Machine-learning estimates for materials that may not exist (not calculations).

ML-HSE06 run on orthorhombic AgAlP2S6 in Fdd2, N_S (remark: further charges may be stable) finished: ε(0/−) − E_v = 0.7 eV